Surrogate-model predictions

formula; symmetry; case; theory; migration barrier [eV]
fcc Pt; Fm-3m; diffusion of interstitial F; ML-estimated r2SCAN meta-GGA; 0.99
diamond-cubic Si; Fd-3m; diffusion of interstitial Ta, q = -1; surrogate r2SCAN meta-GGA; 2.01
θ-Al2O3; C2/m; diffusion of interstitial Br, q = +3; estimated r2SCAN meta-GGA; 1.03
bulk 2H-WS2; P6_3/mmc; diffusion of interstitial F, q = +1; estimated r2SCAN meta-GGA; 1.17
GeO2; P42/mnm; In migration by the interstitial mechanism, rutile, charge +3; ML-HSE06 hybrid DFT; 0.64
SiC; F-43m; O migration by the vacancy mechanism, 3C, on Si's site, paired with a vacancy of Si, charge +2; ML-estimated r2SCAN meta-GGA; 7.39
zinc-blende ZnSe; F-43m; diffusion of the Fe_Zn-Vac_Zn complex, q = -1; estimated HSE06 hybrid DFT; 1.4
fluorite-type CoSi2; Fm-3m; diffusion of the Nb_Si-Vac_Si complex; estimated r2SCAN meta-GGA; 2.04
wurtzite ZnO; P6_3mc; diffusion of interstitial Ag, q = +2; surrogate r2SCAN meta-GGA; 0.53
zinc-blende InP; F-43m; diffusion of interstitial W, q = +1; ML-HSE06 hybrid DFT; 1.07
tetragonal SnO; P4/nmm; diffusion of interstitial Mo, q = +1; estimated r2SCAN meta-GGA; 0.95
zinc-blende AlAs; F-43m; diffusion of interstitial He, q = 0; ML-estimated HSE06 hybrid DFT; 0.84
wurtzite BeO; P6_3mc; diffusion of interstitial Ti, q = +4; ML-estimated r2SCAN meta-GGA; 2.43
Ga2O3; C2/m; As migration by the vacancy mechanism, β-phase, on O's site, paired with a vacancy of O, charge -1; ML-r2SCAN meta-GGA; 3.6
α-quartz SiO2; P3_221; diffusion of interstitial Br, q = -1; ML-HSE06 hybrid DFT; 0.24
rhombohedral TaLiO3; R3c; diffusion of interstitial Sb, q = -1; surrogate r2SCAN meta-GGA; 0.75